# A fitted model's guesses for possibly hypothetical materials

We ran ML-HSE06 + spin-orbit coupling on the interface of Zn0.5Cd0.375Mg0.125S with Ga0.625In0.375As, (110) orientation, at the in-plane lattice constant of Ge (remark: this method failed a lab check) and found that its band offset VBM(first layer) − VBM(second layer) is -1.8 eV.
We ran ML-r2SCAN on Cs2Zr(SbO4)2 (Pm, No. 6) and found that its effective mass of a hole (m*_h) is 7 m0.
We ran ML-GW (G₀W₀@r²SCAN) on Cs2AgGaF6 (Fm-3m, No. 225) and found that its predicted E_gap is 6.5 eV.
When amorphous 45.2HfO2–19La2O3–35.7SiO2 (mol%) is calculated with ML-r²SCAN+rVV10 (remark: a learned potential made the glass), the modulus of elasticity is 95 GPa.